Machine-learning estimates, not calculations

With surrogate HSE, we obtain for the C_{S}-F_{i} complex in 2H-WS2 (P6_3/mmc, No. 194) a pairing energy for n-type limit, E_F = E_c (> 0 is attractive) of -0.28 eV.
Calculations on P on Si's site next to a vacancy of C in 4H-SiC (P63mc) with ML-predicted HSE yield a pairing energy for n-type limit, E_F = E_c (> 0 is attractive) of 2.44 eV.
Calculations on the As_{In}-Ga_{P} complex in InP with surrogate HSE yield a pairing energy for (As_{In}-Ga_{P})⁺ from As_{In}⁺ + Ga_{P}⁰ (> 0 is attractive) of 1.45 eV.
With ML-predicted HSE, we obtain for Y on Zr's site next to interstitial Fe in monoclinic ZrO2 (P21/c) a pairing energy for Fermi level at the host's own trapped hole's level (> 0 is attractive) of 0.41 eV.